Surrogate-model predictions

Boron interstitial migration in zinc-blende gallium(III) antimonide (No. 216) (1- charge state) was studied in ML-predicted r2SCAN, where its migration barrier equals 0.64 eV.

Within surrogate r2SCAN, Ar migration by the interstitial mechanism in HfSiO4 (I41/amd) (zircon-type, charge 0) is found to have a migration barrier of 0.17 eV.